hexagonal CoLa in P6/mmm, no. 191 was studied in ML-r²SCAN (remark: probably metallic, and in good metals electrons carry most of the heat), where its theoretical minimum κ_L equals 0.48 W/m·K.